Rough figures, taken from calculations and perturbed at random

compound  space group  system  theory  remark  result
monoclinic HfO2  P2_1/c, monoclinic  pair made of Si substituting for Hf and interstitial Cu  approximate hybrid DFT (HSE06)  -  E_b (Si_Hf^{0} + Cu_i^{+1} → (Si_Hf-Cu_i)^{+1}, energy released on pairing) 0.92 eV
4H-SiC  P6_3mc, hexagonal  pair made of B substituting for C and a C interstitial  approximate hybrid DFT (HSE06)  B_C–C_i(+1) has rearranged away from the named sites  E_b (B_C^{-1} + C_i^{+2} → (B_C-C_i)^{+1}, energy released on pairing) 3.56 eV
Ge  -  Zr hopping between interstitial positions, doubly positive, unpaired electrons: 2  approximate hybrid DFT (HSE06)  -  migration energy (E_m) for three-dimensional transport 1.76 eV
GaP  -  pair made of Cd substituting for Ga and N substituting for P  approximate hybrid DFT (HSE06)  -  E_b (Fermi energy at the valence band edge, energy released on pairing) 0.39 eV
cubic C  Fd-3m, cubic  pair made of substitutional Be and a C interstitial  approximate hybrid DFT (HSE06)  Be_C–C_i(0) has rearranged away from the named sites  transition level (0/−2) above E_v 4.19 eV
diamond cubic Si  Fd-3m  Au on Si's site next to Ga on Si's site  approximate hybrid DFT (HSE06)  at or just beyond a band edge in HSE06  double donor level (+2/+1) below E_c 0.96 eV
bixbyite Sc2O3  -  pair made of N substituting for O and a vacancy on the O sublattice  approximate hybrid DFT (HSE06)  -  acceptor ionization energy (0/−1) 4.78 eV
quartz (SiO2)  P3_221, trigonal  pair made of C substituting for O and Zr substituting for Si  approximate hybrid DFT (HSE06)  C_O–Zr_Si(-1) has rearranged away from the named sites  acceptor ionization energy (0/−1) 4.21 eV
InGaZnO4  P2/m  H migration by the interstitial mechanism, ordered crystalline, charge +1  approximate DFT (r2SCAN)  -  migration barrier height along [0 1 0] 0.37 eV
c-BN  -  pair made of C substituting for N and C substituting for N  approximate hybrid DFT (HSE06)  -  E_b (C_N^{-1} + C_N^{-1} → (C_N-C_N)^{-2}, energy released on pairing) -0.73 eV
AlN  -  pair made of B substituting for Al and Zr substituting for Al  approximate hybrid DFT (HSE06)  some electrons of B_Al–Zr_Al(-2) may be the host's own  double acceptor level (−1/−2) below E_c 0.2 eV
CuAu-I ordered InGaAs2  P-4m2  Be on Ga's site next to Si on Ga's site, an ordered alloy  approximate hybrid DFT (HSE06)  Be_Ga–Si_Ga(0) can rearrange into a lower defect  E_b (neutral defects, energy released on pairing) 1.07 eV
GaAs  -  pair made of B substituting for Ga and Cu substituting for Ga  approximate hybrid DFT (HSE06)  -  double acceptor level (−1/−2) below E_c 0.63 eV
MgO  -  pair made of N substituting for O and a vacancy on the O sublattice  approximate hybrid DFT (HSE06)  -  E_b (N_O^{0} + V_O^{+2} → (N_O-V_O)^{+2}, energy released on pairing) 0.29 eV
wurtzite BeO  P6_3mc, hexagonal  N hopping between interstitial positions, triply negative  approximate DFT (r2SCAN)  -  migration energy (E_m) for three-dimensional transport 2.96 eV
corundum (Al2O3)  -  pair made of Cl substituting for O and Ga substituting for Al  approximate hybrid DFT (HSE06)  -  E_b (Cl_O^{+1} + Ga_Al^{+1} → (Cl_O-Ga_Al)^{+2}, energy released on pairing) 0.08 eV
ZnSe  -  H hopping between interstitial positions, singly negative  approximate hybrid DFT (HSE06)  -  migration energy (E_m) for three-dimensional transport 0.68 eV
2H-WSe2  P6_3/mmc, hexagonal  pair made of Cl substituting for Se and Re substituting for W  approximate hybrid DFT (HSE06)  the donor level of Re_W is probably too deep  E_b (Fermi energy at mid-gap, energy released on pairing) 0.1 eV
monoclinic ZrO2  P2_1/c, monoclinic  pair made of Ca substituting for Zr and Sr substituting for Zr  approximate hybrid DFT (HSE06)  -  E_b (Fermi energy at mid-gap, energy released on pairing) -0.74 eV
CaF2  Fm-3m  Li migration by the interstitial mechanism, fluorite-type, charge +1  approximate DFT (r2SCAN)  -  migration energy (E_m) for three-dimensional transport 1.06 eV
monoclinic HfZrO4  Pc, monoclinic  pair made of C substituting for O and W substituting for Hf, alloy with ordered site occupancy  approximate hybrid DFT (HSE06)  some electrons of C_O–W_Hf(-4) may be the host's own  E_b (C_O^{-2} + W_Hf^{-2} → (C_O-W_Hf)^{-4}, energy released on pairing) 0.21 eV
TaN  P-6m2  Co migration by the vacancy mechanism, WC-type, on Ta's site, paired with a vacancy of Ta  approximate DFT (r2SCAN)  -  migration energy for two-dimensional diffusion in the (0 0 1) plane 2.8 eV
rhombohedral LiTaO3  R3c, rhombohedral  Ca hopping between interstitial positions, doubly positive  approximate DFT (r2SCAN)  In r2SCAN the search met a form with two or more host atoms on other elements' sites, 3.2 eV under the path's top  migration energy (E_m) for three-dimensional transport 4.56 eV
rutile SnO2  P42/mnm  Al on Sn's site next to Al on Sn's site  approximate hybrid DFT (HSE06)  -  acceptor ionization energy (0/−1) 0.36 eV
hexagonal La2O3  P-3m1, trigonal  pair made of F substituting for O and a vacancy on the La sublattice  approximate hybrid DFT (HSE06)  F_O–v_La can rearrange into a lower defect; a level of F_O(0) may be missing  E_b (F_O^{0} + V_La^{-3} → (F_O-V_La)^{-3}, energy released on pairing) 0.49 eV
rhombohedral YOF  R-3m, rhombohedral  H hopping between interstitial positions, singly negative  approximate hybrid DFT (HSE06)  -  migration energy (E_m) for three-dimensional transport 1.8 eV
AlAs  -  pair made of Be substituting for Al and Be substituting for Al  approximate hybrid DFT (HSE06)  -  E_b (Fermi energy at mid-gap, energy released on pairing) -0.73 eV
GaN  -  pair made of Mg substituting for Ga and interstitial Be  approximate hybrid DFT (HSE06)  -  E_b (Mg_Ga^{-1} + Be_i^{+2} → (Mg_Ga-Be_i)^{+1}, energy released on pairing) 0.96 eV
β-Si3N4  P6_3/m, hexagonal  pair made of interstitial H and interstitial H  approximate hybrid DFT (HSE06)  -  E_b (H_i^{+1} + H_i^{+1} → (H_i-H_i)^{+2}, energy released on pairing) -0.73 eV
GaSb  -  pair made of antisite Ga on the Sb sublattice and Si substituting for Sb  approximate hybrid DFT (HSE06)  -  E_b (Ga_Sb^{-2} + Si_Sb^{-1} → (Ga_Sb-Si_Sb)^{-3}, energy released on pairing) -0.82 eV
In2O3  Ia-3  Zn migration by the interstitial mechanism, bixbyite, charge +2  approximate hybrid DFT (HSE06)  -  migration energy (E_m) for three-dimensional transport 0.78 eV
cuprite Cu2O  -  pair made of N substituting for O and a vacancy on the Cu sublattice  approximate hybrid DFT (HSE06)  the host may rearrange around v_Cu(0)  E_b (Fermi energy at the valence band edge, energy released on pairing) 0.46 eV